Surrogate-model predictions

ML-predicted DFT-HSE06 predicts that the Cuᵢ–Ge_Al pair in alpha-aluminum oxide has a binding energy (positive if they attract) (Ge_Al(-1) + Cu_i(+1) → Ge_Al–Cu_i(0)) of 1.21 eV.
ML-predicted DFT-HSE06 predicts that the Liᵢ–Hᵢ pair in m-hafnia (remark: shallow levels aren't counted) has a transition level above valence band (0/-2) of 5.69 eV.